Rough figures, taken from calculations and perturbed at random

| crystal | space group | case | functional | remark | result |
|---|---|---|---|---|---|
| β-Ga2O3 | C2/m | Be on Ga's site next to a vacancy of Ga | approximate HSE06 | Be_Ga–v_Ga(-4) may not be converged; Be_Ga–v_Ga can rearrange into a lower defect | -3/-4 charge-state transition energy above the VBM 2.91 eV |
| Sc2O3 | Ia-3 | Fe interstitial in charge state +1, bixbyite, unpaired electrons: 3 | approximate r2SCAN | - | migration barrier (in all three dimensions) 1.05 eV |
| wurtzite zinc oxide | P63mc, #186 | vanadium hopping between interstitial positions, doubly positive, unpaired electrons: 3 | approximate DFT (r2SCAN) | In r2SCAN a form with the displaced host atom further from the guest, or the host further rearranged, lies up to 0.2 eV below the lowest compact form; At the lowest form or the saddle a carrier is only weakly bound, and spreads over much of the supercell | migration energy barrier Em parallel to the (0 0 1) plane 1.17 eV |
| zinc-blende GaAs | F-43m | complex of As replacing a Ga atom and a Ga_As substitution | approximate HSE06 | - | binding energy evaluated at the valence band's top 1.22 eV |
| bixbyite In2O3 | - | Zr_In-Zr_In pair | approximate HSE06 | - | binding energy with pair and constituents neutral -0.3 eV |
| HfSiO4 | I41/amd | one Al atom in place of a host Si atom adjacent to Ti substituting for Hf | approximate HSE06 | - | +1/0 level relative to the VBM 0.5 eV |
| α-quartz SiO2 | - | Hf_Si-Cu_i pair | approximate HSE06 | the host may rearrange around Hf_Si–Cu_i(-1); the host may rearrange around Cu_i(-1) | pair binding energy at total charge -1 1.36 eV |
| diamond (C) | - | P on C's site next to a vacancy of C | approximate HSE06 | - | charge transition level (+1/0) below the conduction band minimum 4.99 eV |
| corundum (Al2O3) | - | La_Al-Si_Al complex | approximate HSE06 | some electrons of La_Al–Si_Al(-3) may be the host's own | E_C − ε(-1/-3) 0.62 eV |
| 2H-WS2 | P63/mmc | nearest-neighbour configuration of a vacancy on the W sublattice and Nb substituting for W | approximate HSE06 | - | complex binding energy for total charge -2 -0.48 eV |
| wurtzite GaN | P63mc | nearest-neighbour pair of P occupying one N site and the P-on-N substitution | approximate HSE06 | - | energy released by the reaction P_N(+1) + P_N(+1) → P_N–P_N(+2) 1.22 eV |
| anatase TiO2 | - | Mo(i) with charge +4 | approximate HSE06 | If the spin changes on the way, to 2 unpaired electrons, the barrier in r2SCAN could be as low as 1.45 eV; If the spin changes on the way, to 2 unpaired electrons, the barrier in HSE06 could be as low as 1.45 eV | kinetic barrier to long-range diffusion (in all three dimensions) 1.91 eV |